# Properties predicted by machine learning for real and hypothetical materials (not simulated directly)

Co₃Cu₃O₈S₄(001) (P2₁/c), from the bulk band edges; ML-r²SCAN; ionization potential (IP): 5.35 eV
film of trigonal SnS₂(0001) on tetragonal AgGaS₂(101); ML-r²SCAN+rVV10 with HSE06 band edges; valence band offset ΔEv (positive if lower in AgGaS₂): -1.28 eV
ML BiOBr/RuO₂(110) interface; ML-r²SCAN+rVV10; work of adhesion W_adh for rigid separation: 0.40 J/m^2
a-Hf₀.₈Al₀.₂O₁.₁₆N₀.₅ on top of InP; ML-r²SCAN with hybrid band edges (remark: a learned potential made the glass; this method failed a lab check); CBO (Hf₀.₈Al₀.₂O₁.₁₆N₀.₅ relative to InP): 2.09 eV
amorphous As75Al25 oxide; ML-r²SCAN (remark: a learned potential made the glass); estimated energy gap including band tails: 3.46 eV
CdMnSc(015) (Imm2); ML-r²SCAN; surface energy γ: 1.30 J/m^2
BeGdNaO₃(101̄4) (R3m); ML-r²SCAN; ionization potential (IP): 4.52 eV
non-crystalline La₂O₃-doped SiO₂ (22 mol% La₂O₃); ML-r²SCAN+rVV10 (remark: a learned potential made the glass); dens.: 4.02 g/cm³
Fe in the Ag matrix (T = 700 K); ML-r²SCAN; Gibbs energy of GB segregation: -0.10 eV
hexagonal NdGa₂(101̄1)/orthorhombic RuP₂(010) junction; ML-r²SCAN+rVV10 (remark: this method failed a lab check); work of interfacial separation: 2.02 J/m^2
BiCu gate electrode on a-ZrO₂; ML-r²SCAN (remark: a learned potential made the glass); work of adhesion Wad for rigid separation: 0.17 J/m^2
La4N2S3 (P2), (12-3) surface; ML-r²SCAN; surface energy γ: 0.70 J/m^2